Surrogate-model predictions

## C-type yttrium oxide, complex formed by a substitutional In impurity at the Y site and a substitutional N impurity at the O site
ML-predicted hybrid DFT (HSE06) results
binding energy (positive if they attract) (In_Y(0) + N_O(0) → In_Y–N_O(0)): 0.41 eV

## zinc-blende SiGe (space group F-43m), C on Si's site next to interstitial Cr, an ordered alloy
estimated hybrid DFT (HSE06) results
binding energy (positive if they attract) (C_Si(0) + Cr_i(+1) → C_Si–Cr_i(+1)): 0.26 eV

## C (space group Fd-3m), As on C's site next to interstitial Na
ML-hybrid DFT (HSE06) results
binding energy (positive if they attract) (As_C(0) + Na_i(+1) + e⁻ → As_C–Na_i(0)): 1.62 eV

## zinc-blende GaP (space group F-43m), interstitial H next to interstitial Li
ML-estimated hybrid DFT (HSE06) results
binding energy (positive if they attract) (between neutral defects): 2.21 eV

## baddeleyite-type hafnium oxide, complex formed by Hf on the O site and a substitutional Ti impurity at the Hf site
ML-predicted hybrid DFT (HSE06) results
binding energy (positive if they attract) (Hf_O(+1) + Ti_Hf(-1) → Hf_O–Ti_Hf(0)): 1.92 eV

## wurtzite gallium nitride, complex formed by a substitutional As impurity at the Ga site and a substitutional Re impurity at the Ga site
ML-predicted hybrid DFT (HSE06) results
remark: shallow levels aren't counted
transition level above valence band (0/-1): 3.05 eV

## HZO (HfZrO4) (space group Pc, monoclinic), complex formed by an O vacancy and an interstitial Fe atom, alloy in an ordered configuration
surrogate hybrid DFT (HSE06) results
binding energy (positive if they attract) (v_O(-2) + Fe_i(-2) → v_O–Fe_i(-4)): 1.01 eV

## wurtzite aluminum nitride, complex formed by a substitutional Sc impurity at the Al site and an interstitial Li atom
estimated hybrid DFT (HSE06) results
binding energy (positive if they attract) (Sc_Al(0) + Li_i(+1) → Sc_Al–Li_i(+1)): 0.18 eV

## germanium (Ge) (space group Fd-3m, cubic), migration of the Mo interstitial, diamond-cubic, 3+ charge state
surrogate DFT (r2SCAN) results
migration barrier: 1.39 eV

## 2H-tungsten disulfide, complex formed by a substitutional Ti impurity at the W site and a substitutional Zn impurity at the W site
ML-estimated hybrid DFT (HSE06) results
binding energy (positive if they attract) (Ti_W(-1) + Zn_W(-1) → Ti_W–Zn_W(-2)): 0.09 eV

## bixbyite In2O3 (space group Ia-3), Sr on In's site next to interstitial H
surrogate hybrid DFT (HSE06) results
remark: shallow levels aren't counted
transition level above valence band (+1/0): 0.35 eV

## alpha-Al2O3 (space group R-3c), N on O's site next to Te on O's site
estimated hybrid DFT (HSE06) results
binding energy (positive if they attract) (N_O(+3) + Te_O(+2) → N_O–Te_O(+5)): 0.5 eV

## tin dioxide (SnO2) (space group P4_2/mnm, tetragonal), diffusion of the Ge_Sn-V_Sn complex, rutile, 4- charge state
ML-predicted DFT (r2SCAN) results
migration barrier: 2.28 eV

## bromellite (beryllium oxide), complex formed by a substitutional Na impurity at the Be site and a substitutional P impurity at the O site
estimated hybrid DFT (HSE06) results
binding energy (positive if they attract) (between neutral defects): 3.62 eV

## boron arsenide (BAs) (space group F-43m, cubic), migration of the Au interstitial, zinc-blende, 1- charge state
ML-predicted DFT (r2SCAN) results
migration barrier: 1.31 eV

## ZB indium phosphide, complex formed by a substitutional F impurity at the P site and a substitutional Si impurity at the In site
surrogate hybrid DFT (HSE06) results
binding energy (positive if they attract) (Fermi level at the conduction band's bottom): 0.87 eV